Estimates, from a fitted model

ML-estimated lattice parameter a [angstroms]
TaS<sub>1.8</sub>Te<sub>0.2</sub> (space group No. 160) = 3.89
AgKHgGeS4 (space group I-4) = 7.7
Yb<sub>2</sub>FeO<sub>4</sub> (space group No. 227) = 8.8
W0.85Sn0.15S2 (space group P63/mmc) = 3.62
Hf2InB (space group P63/mmc) = 3.51
La6CoGe2S14 (space group P63) = 10.6
Fe<sub>0.981</sub>Si<sub>1.91</sub>Al<sub>0.09</sub> (space group No. 123) = 3.81
Sr<sub>2</sub>Li<sub>3</sub>Te<sub>6</sub>S<sub>6</sub>N<sub>6</sub>F (space group No. 176) = 8.2
Ba2MnBr2O2 (space group I4/mmm) = 4.26
KSrAs (space group No. 189) = 8.1
YbRh (space group No. 221) = 3.50
Li2TiSnO5 (space group P4/nmm) = 5.94
O<sub>5</sub>SeV (space group No. 85) = 6.6
PrCu₀.₆₅Si₁.₃₅ (space group P6₃/mmc, hexagonal) = 4.24
HoMg<sub>2</sub> (space group No. 227) = 7.6
CeRu4Sb6 (space group I-42m) = 8.2
DyYP<sub>2</sub>O<sub>8</sub> (space group No. 141) = 7.0
KMo<sub>3</sub>I<sub>7</sub> (space group No. 163) = 11.0
TaTiCu (space group No. 229) = 3.29
AlFeAg<sub>2</sub> (space group No. 225) = 5.60
V2Si5 (space group P4/mbm) = 5.38
Cs<sub>3</sub>Cr<sub>2</sub>F<sub>9</sub> (space group No. 190) = 7.4
Ni1.9497SbPd0.0603Mn0.88 (space group Fm-3m) = 6.3
Sm<sub>3</sub>GaBi<sub>5</sub> (space group No. 193) = 9.5
Yb<sub>2</sub>Cd<sub>17</sub> (space group No. 166) = 10.7
EuAgGe (space group No. 194) = 5.42
Zn<sub>2</sub>GeO(AsO<sub>4</sub>)<sub>2</sub> (space group No. 108) = 9.3
Zn<sub>2</sub>S (space group No. 129) = 4.26
Tl<sub>3</sub>CrO<sub>8</sub> (space group No. 121) = 6.3
Ba2Mn2Te2OF2 (space group I4/mmm) = 4.38
TbMnCu (space group No. 189) = 7.1
NaC<sub>10</sub> (space group No. 204) = 5.98